Approximate values: calculated results with some random noise added.

If approximate r2SCAN meta-GGA is used for Cl_i at the In<sub>0.5</sub>Al<sub>0.5</sub>As/In<sub>0.5</sub>Ga<sub>0.5</sub>As(001) heterointerface (areal density 1.44 × 10¹⁴ cm⁻²), the resulting E(interstitial at interface) − E(main interface site) is about 0.00 eV.
Property: energy on the Ga site in the fourth atomic layer of GaSb relative to the main interface site; system: Mg in place of Ga at the interface of InAs on GaSb(001) (1.33×10¹⁴ per cm²); approximate HSE06 hybrid DFT value: about -0.06 eV.
In approximate r2SCAN meta-GGA, the relative energy when substituting for Si in the bulk-like region of Si (main interface site = 0) associated with thallium occupying Ge or Si lattice sites at the interface of germanium on (110)-oriented silicon (areal density 1.59 × 10¹⁴ cm⁻²) is 0.34 eV.
The approximate HSE06 hybrid DFT prediction for the E<sub>rel</sub> (Ga site, GaAs interior, main interface site = 0) of a substitutional Mn impurity (Al or Ga site) at the Al<sub>0.5</sub>Ga<sub>0.5</sub>As/GaAs(001) interface (areal density 1.56 × 10¹⁴ cm⁻²) is about -0.03 eV.
For S substituting for Ge or Si at the Si<sub>0.75</sub>Ge<sub>0.25</sub>/Si(110) heterointerface (areal density 1.19 × 10¹⁴ cm⁻²) (remark: the alloy is an ordered stand-in), the E(interstitial in Si interior) − E(main interface site) expected from approximate r2SCAN meta-GGA is about 0.16 eV.
The value we adopt for the approximate HSE06 hybrid DFT relative energy (Si site in the 2nd atomic layer of Si<sub>0.5</sub>Ge<sub>0.5</sub> vs. main interface site) of Tl substituting for Ge or Si at the Si<sub>0.5</sub>Ge<sub>0.5</sub>/Si(110) heterointerface (areal density 1.19 × 10¹⁴ cm⁻²) (remark: the alloy is an ordered stand-in) is about 0.01 eV.
Here the E(Si site, 2nd atomic layer of Si) − E(main interface site) for Bi substituting for Ge or Si at the Si<sub>0.75</sub>Ge<sub>0.25</sub>/Si(001) heterointerface (areal density 1.69 × 10¹⁴ cm⁻²) (remark: the alloy is an ordered stand-in) is given by approximate r2SCAN meta-GGA as about 0.0 eV.
Q: What is the approximate HSE06 hybrid DFT energy on the substitutional site in the first atomic layer of Ge relative to the main interface site for C in place of Ge at the interface of GaAs on Ge(110) (1.46×10¹⁴ per cm²)? A: 0.04 eV.
The energy of the impurity replacing As in the third atomic layer of GaAs with respect to the main interface site that approximate HSE06 hybrid DFT assigns to a substitutional C impurity (As or P site) at the In<sub>0.5</sub>Ga<sub>0.5</sub>P/GaAs(001) interface (areal density 1.56 × 10¹⁴ cm⁻²) is 0.0 eV.
With the approximate HSE06 hybrid DFT functional, the relative energy (Al site in the 2nd atomic layer of In<sub>0.5</sub>Al<sub>0.5</sub>As vs. main interface site) for a substitutional Zn impurity (Al or In site) at the In<sub>0.5</sub>Al<sub>0.5</sub>As/InP(001) interface (areal density 1.43 × 10¹⁴ cm⁻²) works out to 0.02 eV.
Here the interstitial energy in the GaP interior with respect to the main interface site for an interstitial lithium impurity at the film-substrate interface of GaP on Si(001) (areal density 1.69 × 10¹⁴ cm⁻²) is given by approximate r2SCAN meta-GGA as 0.4 eV.
In approximate r2SCAN meta-GGA, the E(Ga site, 8th atomic layer of GaSb) − E(main interface site) associated with the InAs/GaSb(001) heterojunction with an interfacial Mg_Ga defect (areal density 1.33 × 10¹⁴ cm⁻²) is about 0.0 eV.
We report the approximate HSE06 hybrid DFT relative energy when substituting for Ge in the bulk-like region of Ge (main interface site = 0) for phosphorus occupying Ge or Si lattice sites at the interface of germanium on (110)-oriented silicon (areal density 1.59 × 10¹⁴ cm⁻²) as 0.05 eV.
Applied to the In<sub>0.5</sub>Al<sub>0.5</sub>P/In<sub>0.5</sub>Ga<sub>0.5</sub>P(001) heterojunction with an interfacial Te_P defect (areal density 1.55 × 10¹⁴ cm⁻²), approximate HSE06 hybrid DFT gives the energy with respect to the main interfacial site when replacing phosphorus in the first atomic layer of In<sub>0.5</sub>Ga<sub>0.5</sub>P as -0.03 eV.
Result for tellurium occupying Ge or Si lattice sites at the interface of germanium on (111)-oriented silicon (areal density 1.95 × 10¹⁴ cm⁻²), approximate r2SCAN meta-GGA level, relative energy when substituting for Ge in the bulk-like region of Ge (main interface site = 0): 0.27 eV.
According to approximate r2SCAN meta-GGA, the interstitial energy in the In<sub>0.5</sub>Ga<sub>0.5</sub>As interior with respect to the main interface site for Cl_i at the In<sub>0.5</sub>Ga<sub>0.5</sub>As/InP(001) heterointerface (areal density 1.43 × 10¹⁴ cm⁻²) (remark: a nearly equal site gives another shift) equals about -0.15 eV.
